Approximate values from a learned model for known or invented materials

Crystal & Space group & System & Method & Remark & Result \\
\hline
LuAuO₄ (lutetium gold oxide) & C2/c, No. 15 & neutral vacant Au site, Au-rich limit & ML-DFT-r2SCAN & - & net moment change 1.08 μ_B \\
Ba-Mg-Au compound Ba₄MgAu₃ & Pmm2, No. 25 & - & ML-DFT-r2SCAN & - & unscreened free-carrier plasma energy ħω_p 2.98 eV \\
Sm₇Mn₉O₂₈ (samarium manganese oxide) & Pm, No. 6 & - & ML-r2SCAN+U & 4f moments left out & TMF 175 K \\
Mg₅Ir₄Ge (magnesium iridium germanide) & P4/mmm, No. 123 & - & ML-DFT-r2SCAN & - & plasma frequency along the direction where it is lowest 5.45 eV \\